Machine-learning estimates, not calculations

Nb at a site normally held by Hf with the Ti-on-Hf substitution as its nearest neighbour in monoclinic HfO2 was studied in ML-estimated HSE06, where its binding energy (positive if they attract) (Nb_Hf(+1) + Ti_Hf(-1) → Nb_Hf–Ti_Hf(0)) equals 0.34 eV.